Properties predicted by machine learning:

(101)-oriented Ba2CuLaO4 surface [P4/mmm]
functional: ML-r2SCAN+U+rVV10
specific surface energy: 0.88 J m-2